Predictions of a model fitted to DFT for known or invented materials (not calculations):

compound & space group & case & functional & remark & result \\
\hline
a-Ti$_{22.1}$La$_{7.6}$Si$_{4.8}$O$_{65.4}$ & - & - & ML-DFT (r2SCAN) & a learned potential made the glass & formation energy -3.09 eV atom⁻¹ \\
Sr$_{5}$Y$_{6}$AgO$_{9}$ & No. 71 & - & ML-DFT (r2SCAN) & - & shear modulus μ 48.1 GPa \\
PtBi$_{5}$(100) surface & No. 8 & - & ML-DFT (r2SCAN) & - & WF 4.05 eV \\
GaAlS$_{3}$ & No. 9 & S antisite on the Ga site & ML-DD-RSH-CAM & further charges may be stable & E(0/−) - E$_{VBM}$ 1.50 eV \\
amorphous B83H17 at 2.102 g/cm³ & - & - & ML-r2SCAN+rVV10 & a learned potential made the glass & formation energy 0.16 eV atom⁻¹ \\
TeCl$_{2}$ & No. 19 & - & ML-r2SCAN+rVV10 & - & valence-band hole effective mass 2.55 m_e \\
Na3Ti9Fe4Ni6O31 & P3121 & - & ML-r2SCAN+U and HSE06 & - & high-frequency dielectric constant 4.74 \\
Na2LiAu3 & P63/mmc & - & ML-DFT (r2SCAN) & - & formation energy per atom -0.40 eV atom⁻¹ \\
junction between HgZnS (Hg content 62.5%) and In$_{0.25}$Ga$_{0.75}$As$_{0.375}$P$_{0.625}$ (substrate: GaAs(001)) & - & - & ML-HSE06+SOC & this method failed a lab check & valence band offset ΔE$_{v}$ (positive if lower in In$_{0.25}$Ga$_{0.75}$As$_{0.375}$P$_{0.625}$) -0.58 eV \\
Zn$_{10}$Fe$_{5}$Co$_{2}$Ir$_{3}$ & No. 8 & - & ML-DFT (r2SCAN) & - & bare plasma frequency ω$_{pl}$ 3.23 eV \\
KNaZrS$_{3}$(101) surface & No. 15 & - & ML-DFT (r2SCAN) & - & surface energy σ 0.36 J/m2 \\
orthorhombic Si$_{2}$N$_{2}$O (110) contacted by hexagonal Hf$_{2}$S (0001) & - & - & ML-r2SCAN+rVV10 with HSE06 band edges & this method failed a lab check & E$_{c}$ − E$_{F}$ at the interface 3.16 eV \\